Surrogate-model predictions

Q: What does ML-predicted DFT-r2SCAN give for vacancy-assisted diffusion of substitutional Sb on Zn sites in ZnTe (zinc telluride) (q=-1)?
A: The migration barrier is 1.46 eV.

Q: What does estimated DFT-HSE06 give for vacancy-assisted diffusion of substitutional N on O sites in rhombohedral lithium tantalate (q=-1)?
A: The migration barrier is 3.46 eV.

Q: What does ML-DFT-r2SCAN give for Ga_{i} migration in garnet YAG (q=+3)?
A: The migration barrier is 0.84 eV.

Task: estimate the surrogate DFT-HSE06 result for Zr_{i} migration in zincblende boron arsenide (q=+2).
Answer: migration barrier 2.53 eV

Task: estimate the surrogate DFT-HSE06 result for Br_{i} migration in bulk 2H-tungsten disulfide (q=-1).
Answer: migration barrier 0.98 eV

Q: What does ML-DFT-HSE06 give for Se migration by the vacancy mechanism in Si2N2O in Cmc21 (orthorhombic, on N's site, paired with a vacancy of N, charge 0)?
A: The migration barrier is 4.98 eV.

Task: estimate the ML-estimated DFT-r2SCAN result for Ta_{i} migration in rhombohedral yttrium oxyfluoride (q=+2).
Answer: migration barrier 2.04 eV

Task: estimate the estimated DFT-r2SCAN result for B_{i} migration in cuprite cuprous oxide (q=+1).
Answer: migration barrier 1.07 eV

Task: estimate the surrogate DFT-r2SCAN result for Be migration by the interstitial mechanism in SiO2 in P3221 (α-quartz, charge 0).
Answer: migration barrier 1.47 eV

Q: What does ML-predicted DFT-r2SCAN give for Te migration by the interstitial mechanism in HfO2 in P21/c (monoclinic, charge -2)?
A: The migration barrier is 1.91 eV.

Task: estimate the estimated DFT-r2SCAN result for F_{i} migration in rutile titanium dioxide (q=+1).
Answer: migration barrier 1.58 eV

Task: estimate the ML-estimated DFT-HSE06 result for Na migration by the vacancy mechanism in Al2O3 in C2/m (θ-phase, on Al's site, paired with a vacancy of Al, charge -5).
Answer: migration barrier 2.65 eV

Task: estimate the ML-predicted DFT-r2SCAN result for vacancy-assisted diffusion of substitutional Sn on Si sites in fluorite-type cobalt disilicide.
Answer: migration barrier 2.08 eV

Q: What does surrogate DFT-r2SCAN give for vacancy-assisted diffusion of substitutional K on Ti sites in hcp titanium?
A: The migration barrier is 1.23 eV.

Task: estimate the surrogate DFT-HSE06 result for Hf_{i} migration in β-gallium oxide (q=+2).
Answer: migration barrier 1.85 eV

Q: What does ML-DFT-r2SCAN give for B_{i} migration in bixbyite indium oxide (q=+1)?
A: The migration barrier is 1.68 eV.